Estimated by a model fitted to DFT

crystal & space group & case & theory & remark & result \\
\hline
diamond cubic silicon & - & H_i-Mn_i & ML-estimated DFT-HSE06 & - & binding energy (positive if they attract) (H_i(-1) + Mn_i(+1) → H_i–Mn_i(0)) 1.9 eV \\
h-BN & P63/mmc & Mg on B's site next to Ta on B's site & estimated DFT-HSE06 & shallow levels aren't counted & transition level above valence band (+2/+1) 0.58 eV \\
zinc-blende GaAs & F-43m & Si on Ga's site next to interstitial Mn & ML-DFT-HSE06 & shallow levels aren't counted & transition level below conduction band (+1/0) 0.08 eV \\
4H-SiC & P63mc & Bi on Si's site next to Re on C's site & ML-estimated DFT-HSE06 & - & binding energy (positive if they attract) (Fermi level at the conduction band's bottom) 1.03 eV \\
α-quartz silica & No. 154 & Sb_Si-Se_O & ML-estimated DFT-HSE06 & shallow levels aren't counted & transition level below conduction band (+1/-1) 3.19 eV \\
monoclinic zirconia & No. 14 & Be_Zr-Si_Zr & ML-estimated DFT-HSE06 & - & binding energy (positive if they attract) (Be_Zr(-2) + Si_Zr(0) → Be_Zr–Si_Zr(-2)) 0.74 eV \\
zinc-blende SiGe & F-43m & B on Si's site next to interstitial Ge, an ordered alloy & ML-estimated DFT-HSE06 & shallow levels aren't counted & transition level above valence band (+1/-1) 0.85 eV \\
wurtzite aluminum nitride & No. 186 & O_N-Sn_Al & estimated DFT-HSE06 & - & binding energy (positive if they attract) (O_N(+1) + Sn_Al(+1) → O_N–Sn_Al(+2)) -0.88 eV \\
baddeleyite-type hafnium oxide & - & Ba_Hf-O_i & ML-estimated DFT-HSE06 & - & binding energy (positive if they attract) (Ba_Hf(0) + O_i(0) → Ba_Hf–O_i(0)) 1.6 eV \\
CuAu-I ordered InGaAs2 & P-4m2 & Ti on In's site next to a vacancy of In, an ordered alloy & ML-predicted DFT-HSE06 & - & binding energy (positive if they attract) (Ti_In(+1) + v_In(-2) + e⁻ → Ti_In–v_In(-2)) 0.74 eV \\
β-silicon nitride & No. 176 & P_Si-K_i & ML-estimated DFT-HSE06 & - & binding energy (positive if they attract) (P_Si(-3) + K_i(-1) → P_Si–K_i(-4)) 1.18 eV \\
bixbyite indium oxide & No. 206 & Ti_In-Cl_i & ML-estimated DFT-HSE06 & - & binding energy (positive if they attract) (Ti_In(+1) + Cl_i(+1) → Ti_In–Cl_i(+2)) -0.06 eV \\